Estimates for ideal, clean interfaces

{"compound": "I4_1/amd HfSiO4 (110)/Immm K2PtS2 (011)", "method": "surrogate r²SCAN+rVV10", "work of separation [J/m²]": 0.41}
{"compound": "P6/mmm SrPd5 (0001)/I4/mcm CoSn2 (110)", "method": "surrogate r²SCAN+rVV10", "work of separation [J/m²]": 3.49}
{"compound": "Fm-3m Cu (110)/P4/mbm Hf3Ge2 (100)", "method": "surrogate r²SCAN+rVV10", "work of separation [J/m²]": 3.72}
{"compound": "Fd-3m NdPt2 (111)/I4/mmm NbPd3 (001)", "method": "surrogate r²SCAN+rVV10", "work of separation [J/m²]": 3.72}
{"compound": "P2_1/m Nb2Se3 (10-1)/Fm-3m Rb2SnCl6 (110)", "method": "surrogate r²SCAN+rVV10", "remark": "this method failed a lab check: work of separation", "work of separation [J/m²]": 0.44}
{"compound": "Fm-3m Ag(110) on I4/mcm Nb5Si3(110)", "method": "surrogate r²SCAN+rVV10", "work of separation [J/m²]": 2.74}
{"compound": "Pm-3m Ni3Ge (111)/Pnma Ni3B (010)", "method": "surrogate r²SCAN+rVV10", "work of separation [J/m²]": 4.54}
{"compound": "Fm-3m Th (100)/Pna2_1 MgGeN2 (100)", "method": "surrogate r²SCAN+rVV10", "remark": "this method failed a lab check: work of separation", "work of separation [J/m²]": 2.42}
{"compound": "Fm-3m Ag(100) on P63/mmc Pt2Si3(10-10)", "method": "surrogate r²SCAN+rVV10", "work of separation [J/m²]": 2}
{"compound": "P6_3/mmc Nb4AlC3 (0001)/P6_3/mmc C (0001)", "method": "surrogate r²SCAN+rVV10", "work of separation [J/m²]": 1.21}
{"compound": "P4/mbm Ta3B2 (111)/P-3m1 HfTe2 (0001)", "method": "surrogate r²SCAN+rVV10", "work of separation [J/m²]": 1.32}
{"compound": "Fm-3m LaSe (100)/P6_3/mmc Nb4AlC3 (0001)", "method": "surrogate r²SCAN+rVV10", "work of separation [J/m²]": 1.84}
{"compound": "F-43m NiMnSb (100)/P6_3/mmc K3As (0001)", "method": "surrogate r²SCAN+rVV10", "remark": "this method failed a lab check: work of separation", "work of separation [J/m²]": 0.98}
{"compound": "Pnnm Pd2B (010)/Im-3m Ta (110)", "method": "surrogate r²SCAN+rVV10", "work of separation [J/m²]": 4.32}
{"compound": "Pm-3m PrB6 (111)/P6_3/mmc Zr2InN (0001)", "method": "surrogate r²SCAN+rVV10", "work of separation [J/m²]": 3.61}
{"compound": "Pnma Cr3C (010)/Pmmn RuB2 (100)", "method": "surrogate r²SCAN+rVV10", "work of separation [J/m²]": 6.16}
{"compound": "Fd-3m Gd2Ti2O7 (100)/Fd-3m ZnAl2S4 (100)", "method": "surrogate r²SCAN+rVV10", "work of separation [J/m²]": 1.59}
{"compound": "C2/m CuAl (10-1)/P6_3/mmc Hf (0001)", "method": "surrogate r²SCAN+rVV10", "work of separation [J/m²]": 3.41}
{"compound": "Fm-3m HoAs(100) on Pm-3m ZrRh3(111)", "method": "surrogate r²SCAN+rVV10", "work of separation [J/m²]": 2.63}
{"compound": "P4/mmm FePt (101)/C2/c CaAl4O7 (100)", "method": "surrogate r²SCAN+rVV10", "remark": "this method failed a lab check: work of separation", "work of separation [J/m²]": 0.8}
{"compound": "Im-3m Nb (111)/P2_1/c MoO2 (10-1)", "method": "surrogate r²SCAN+rVV10", "work of separation [J/m²]": 3.36}
{"compound": "P2_1/c Ca3WO6 (010)/Fm-3m Li2S (110)", "method": "surrogate r²SCAN+rVV10", "work of separation [J/m²]": 1.25}
{"compound": "P6_3mc MoN (11-20)/Cmcm LaRh (010)", "method": "surrogate r²SCAN+rVV10", "work of separation [J/m²]": 2.66}
{"compound": "Fm-3m NdSe (100)/I4_1/amd WB (112)", "method": "surrogate r²SCAN+rVV10", "work of separation [J/m²]": 2.31}
{"compound": "Fd-3m YIr2 (110)/P2_1/c Bi2O3 (10-1)", "method": "surrogate r²SCAN+rVV10", "remark": "this method failed a lab check: work of separation", "work of separation [J/m²]": 1.7}
{"compound": "Fm-3m LaMg3 (111)/R-3c LaAlO3 (0001)", "method": "surrogate r²SCAN+rVV10", "remark": "this method failed a lab check: work of separation", "work of separation [J/m²]": 1.7}
{"compound": "Fm-3m MgO (100)/P-4m2 InGaSb2 (001) [zincblende (100)]", "method": "surrogate r²SCAN+rVV10", "work of separation [J/m²]": 0.42}
{"compound": "Fd-3m LaRh2 (111)/P6/mmm La10Si8O3 (10-10)", "method": "surrogate r²SCAN+rVV10", "work of separation [J/m²]": 2.56}
{"compound": "Pm-3m YMg (110)/Fm-3m CaTe (100)", "method": "surrogate r²SCAN+rVV10", "remark": "this method failed a lab check: work of separation", "work of separation [J/m²]": 0.77}
{"compound": "Fm-3m LaSe(100) on Im-3m V(100)", "method": "surrogate r²SCAN+rVV10", "work of separation [J/m²]": 1.86}
{"compound": "R-3m KPrS2 (10-14)/Fm-3m GeTe (110)", "method": "surrogate r²SCAN+rVV10", "work of separation [J/m²]": 0.46}
{"compound": "Pnma SrRuO3 (100)/F-43m CdTe (110)", "method": "surrogate r²SCAN+rVV10", "remark": "this method failed a lab check: work of separation", "work of separation [J/m²]": 0.67}